Machine-learning estimates, not calculations

| Compound | Method | Remark | Work of separation [J/m^2] |
|---|---|---|---|
| La₂SiO₅ (1̄01) with a Cu (001) overlayer | ML-estimated r2SCAN+rVV10 | this method failed a lab check: a work of adhesion's change between two substrates | 1.01 |
| orthorhombic NiB (111) on a tetragonal Bi₂O₂Te (101) substrate | ML-estimated r2SCAN+rVV10 | this method failed a lab check: work of separation | 0.99 |
| Fm-3m LiH(100) on Pnnm InS(100) | ML-estimated r2SCAN+rVV10 | - | 0.4 |
| tetragonal CoSn₂ (100) on a monoclinic CoGe (001) substrate | ML-estimated r2SCAN+rVV10 | - | 2.36 |
| Cmcm BaZnOS(110) on R-3 CrGeTe3(0001) | ML-estimated r2SCAN+rVV10 | - | 0.5 |
| trigonal NiTe₂ (0001) on an orthorhombic CsS (010) substrate | ML-estimated r2SCAN+rVV10 | this method failed a lab check: work of separation | 0.33 |
| tetragonal InGaSb₂ (100) [zincblende (110)] on a trigonal MgCl₂ (0001) substrate | ML-estimated r2SCAN+rVV10 | - | 0.16 |
| orthorhombic Ca₂Ge (100) on a rhombohedral Ga₂O₃ (0001) substrate | ML-estimated r2SCAN+rVV10 | - | 2.53 |
| cubic SrHg (111) on a hexagonal LiNbO₂ (0001) substrate | ML-estimated r2SCAN+rVV10 | this method failed a lab check: work of separation | 1.21 |
| rutile-structured SiO₂ (100) with a Pb (001) overlayer | ML-estimated r2SCAN+rVV10 | this method failed a lab check: a work of adhesion's change between two substrates | 0.35 |
| cubic Au (110) on a tetragonal ZnF₂ (110) substrate | ML-estimated r2SCAN+rVV10 | this method failed a lab check: work of separation | 0.54 |
| P63/mcm Y5Ge3(10-10) on Fddd TiSi2(010) | ML-estimated r2SCAN+rVV10 | - | 2.39 |